amorphous Hf42La38Zr20 oxynitride with 59% N by ML-r²SCAN+rVV10 (remark: a learned potential made the glass) => formation energy relative to the pure elements -2.48 eV atom⁻¹
melt-quenched amorphous Mo34B26Ga18Lu22 by ML-r²SCAN (remark: a learned potential made the glass) => formation energy relative to the pure elements -0.19 eV atom⁻¹
amorphous Ge27As11Te62 by ML-r²SCAN+rVV10 (remark: a learned potential made the glass) => formation energy relative to the pure elements 0.07 eV atom⁻¹
glassy 66.7Nb2O5–33.3GeO2 (mol%) by ML-r²SCAN+rVV10 (remark: a learned potential made the glass) => formation energy relative to the pure elements -2.63 eV atom⁻¹
glassy Si70H16P14 (ρ = 2.323 g/cm³) by ML-r²SCAN+rVV10 (remark: a learned potential made the glass) => formation energy relative to the pure elements 0.19 eV atom⁻¹
melt-quenched amorphous Fe71B19C6Cr4 by ML-r²SCAN (remark: a learned potential made the glass) => formation energy relative to the pure elements 0.09 eV atom⁻¹
amorphous Ag62Zr19W19 oxide by ML-r²SCAN+rVV10 (remark: a learned potential made the glass) => formation energy relative to the pure elements -1.84 eV atom⁻¹
glassy 25.8Al2O3–44SnO2–30.2ZnO (mol%) by ML-r²SCAN+rVV10 (remark: a learned potential made the glass) => formation energy relative to the pure elements -2.29 eV atom⁻¹
glassy 57SiO2–21.2P2O5–21.8GeO2 (mol%) by ML-r²SCAN+rVV10 (remark: a learned potential made the glass) => formation energy relative to the pure elements -2.48 eV atom⁻¹
glassy Al25S61Te14 by ML-r²SCAN+rVV10 (remark: a learned potential made the glass) => formation energy relative to the pure elements -0.63 eV atom⁻¹
amorphous Ge8Sn10Sb6Se76 by ML-r²SCAN+rVV10 (remark: a learned potential made the glass) => formation energy relative to the pure elements -0.14 eV atom⁻¹
glassy Ge54Se46 by ML-r²SCAN+rVV10 (remark: a learned potential made the glass) => formation energy relative to the pure elements -0.08 eV atom⁻¹
melt-quenched amorphous Cu70Y15Si9Al6 by ML-r²SCAN (remark: a learned potential made the glass) => formation energy relative to the pure elements -0.20 eV atom⁻¹
glassy 63HfO2–19.9Nb2O5–17.1Al2O3 (mol%) by ML-r²SCAN+rVV10 (remark: a learned potential made the glass) => formation energy relative to the pure elements -3.34 eV atom⁻¹
glassy 48.9SnO2–37.5ZnO–13.6Al2O3 (mol%) by ML-r²SCAN+rVV10 (remark: a learned potential made the glass) => formation energy relative to the pure elements -2.05 eV atom⁻¹
melt-quenched amorphous Mg87B13 by ML-r²SCAN (remark: a learned potential made the glass) => formation energy relative to the pure elements 0.09 eV atom⁻¹